According to ML-r2SCAN+rVV10, the (101̄) surface of In₃BiSe₆ in P2₁/m, No. 11 has a VBM depth below vacuum of 5.63 eV.
According to ML-HSE06 with spin–orbit coupling, In0.9375Ga0.0625As0.1875P0.8125/InAs0.25P0.75 on InP(001) (remark: this method failed a lab check) has a conduction-band edge of the second layer above that of the first layer of -0.03 eV.
At the ML-r2SCAN with HSE06 band edges level, Sr_Cs in cesium tetrafluoroborate in Pnma, No. 62 (defect formation energy minimized over growth conditions) (remark: further charges may be stable) shows a ΔHf (EF = E_VBM + Eg/2) of -0.68 eV.
At the ML-r²SCAN level, La8Dy3Y21Ni8Te32 in F222 shows an electron-phonon resistivity at 300 K of 100 μΩ cm.
At the ML-r²SCAN level, the (110) surface of Ta₄CuAg₇Sb₄O₂₄ in P4̄, No. 81 shows a surface formation energy of 1.14 J m⁻².
At the ML-r2SCAN+rVV10 level, the trinickel silicide (110)/silicon carbide (110) (F4̄3m) interface (remark: this method failed a lab check) shows a W_sep of 3.86 J m⁻².
At the ML-r2SCAN+rVV10 level, Ce₂CsRb₃Se₆ in C2/m, No. 12 shows a hole eff. mass of 3.2 m₀.
According to ML-r2SCAN+rVV10 with HSE06 band edges, the dicalcium nitride/single-layer WSi₂N₄ junction (remark: this method failed a lab check) has an n-type barrier height of 0.20 eV.
According to ML-r²SCAN, Al₂Pd₅Np in I4/mmm, No. 139 has a plasma frequency of 3.41 eV.
According to ML-PBEsol, Hf₃SiN in Cmcm, No. 63 has an electron-phonon resistivity at 300 K of 32.2 μΩ cm.
At the ML-r2SCAN, quasi-harmonic to first order level, Al₄ZnCu₈ in Pmm2, No. 25 shows a r²SCAN orientation-averaged coefficient of linear thermal expansion at 300 K of 16.2 ppm/K.
According to ML-r²SCAN, the In_Ni–Ni_In double antisite in Ni₄In₂Zn₂YCa in R3m, No. 160 (charge: 0) has a site-exchange energy for two neighboring atoms of 1.03 eV.